A fitted model's guesses (not calculations):

LaAuRuSn2 (space group P4/nmm)
functional: ML-r²SCAN
energy of formation: -0.59 eV/atom

TlAlO3 (space group P-3c1, trigonal)
functional: ML-r²SCAN
energy of formation: -1.96 eV/atom

In3Ge5Mo6Ir3Au3 (space group I4mm, tetragonal)
functional: ML-r²SCAN
energy of formation: -0.14 eV/atom

PtSnSe (space group Pca2_1, orthorhombic)
functional: ML-r²SCAN
energy of formation: -0.64 eV/atom